Rough figures, taken from calculations and perturbed at random

We ran approximate DFT-HSE06 on N migration by the interstitial mechanism in Ga2O3 (C2/m) (β-phase, charge +1, unpaired electrons: 2) (remark: If the spin changes on the way, to 0 unpaired electrons, the barrier in r2SCAN could be as low as 1.16 eV, or lower if opposite spins part; If the spin changes on the way, to 0 unpaired electrons, the barrier in HSE06 could be as low as 1.17 eV, or lower if opposite spins part; In r2SCAN, in the smaller cell, this record's own spin lies at only 1.11 eV at the highest saddle of the path with 0 unpaired electrons) and found that its E_mig along [0 1 0] is 2.11 eV. We ran approximate DFT-HSE06 on B migration by the interstitial mechanism in InGaAs2 (P-4m2) (ordered zinc-blende, charge +1) and found that its (0 0 1) in-plane migration barrier is 1.37 eV. We ran approximate DFT-r2SCAN on diffusion of the Se_As-Va_As complex in zinc-blende gallium monoarsenide (No. 216) (q=+2) (remark: The guest and the vacancy have formal charges of one sign, so they may repel, and be kept together only by the definition) and found that its migration energy (Em) for three-dimensional transport is 2.99 eV. When diffusion of the Ge_Ti-Va_Ti complex in anatase titanium(IV) oxide (No. 141) (q=-4) is calculated with approximate DFT-r2SCAN (remark: The r2SCAN search in 96 sites also met a path whose top is at only about 2.0 eV), the (1 0 -1) in-plane migration barrier is 2.75 eV. We ran approximate DFT-r2SCAN on migration of the cobalt interstitial in bixbyite indium sesquioxide (No. 206) (q=+2, unpaired electrons: 3) and found that its migration energy (Em) for three-dimensional transport is 0.79 eV. We ran approximate DFT-r2SCAN on migration of the silver interstitial in wurtzite aluminium nitride (No. 186) (q=+1) and found that its (0 0 1) in-plane migration barrier is 1.2 eV. When migration of the zinc interstitial in orthorhombic yttrium(III) fluoride (No. 62) (q=0) is calculated with approximate DFT-r2SCAN, the E_mig along [0 1 0] is 0.63 eV. We ran approximate DFT-r2SCAN on diffusion of the Ta_Au-Va_Au complex in fcc gold (No. 225) and found that its migration energy (Em) for three-dimensional transport is 1.73 eV.